ML-r2SCAN+U gives triclinic Mo1 O6 U1 in P1 an ε∞ of 4.38.
ML-r2SCAN predicts that monoclinic ordered Al₀.₅In₀.₅S in C2/c has a r2SCAN electronic dielectric constant of 7.19.
ML-r2SCAN gives orthorhombic Al1 La1 O5 Sr2 in Cmc2₁ an ε∞ of 3.59.
ML-r2SCAN+U and HSE06 predicts that tetragonal Ba1 F11 Ga1 Ni3 in I4₁/amd has an ε∞ of 2.35.
ML-HSE06 gives triclinic Pd2 S15 Sn2 in P1 an ε∞ of 6.43.
ML-r2SCAN gives orthorhombic Cs1 F12 Fr3 Ge2 in Fdd2 an ε∞ of 2.13.
ML-r2SCAN predicts that tetragonal Bi1 Hf1 Nb1 O6 in P4₂nm has a r2SCAN electronic dielectric constant of 5.61.
ML-HSE06 gives Na2MoO4 in C2/m an ε∞ of 2.62.
ML-HSE06 gives orthorhombic Hf3 O10 Sr4 in Cmce an ε∞ of 3.69.
ML-r2SCAN gives monoclinic Ca2 Ge3 O8 in C2/m a r2SCAN electronic dielectric constant of 3.42.
ML-HSE06 gives NaBe3NbO6 in R-3c an ε∞ of 3.25.
ML-r2SCAN predicts that monoclinic Bi2 S4 Te1 in C2/m has a r2SCAN electronic dielectric constant of 12.3.
ML-r2SCAN predicts that orthorhombic F11 In1 Nb2 in Ibam has a r2SCAN electronic dielectric constant of 2.57.
ML-r2SCAN predicts that tetragonal Cu1 Ga1 In1 Li1 Te4 in I-4 has a r2SCAN electronic dielectric constant of 8.6.
ML-r2SCAN and r2SCAN+rVV10 predicts that tetragonal N4 O1 S4 Te1 in I-42m has an ε∞ of 5.22.
ML-r2SCAN gives orthorhombic Mg1 Si1 Sr1 in Pnma an ε∞ of 16.7.